Machine-learning estimates, not calculations

| Formula | Functional | Work per unit area to separate the interface into two free surfaces [J/m2] |
|---|---|---|
| cubic Si (100) with a δ-ZnCl2 (010) overlayer | surrogate r2SCAN+rVV10 | 1.11 |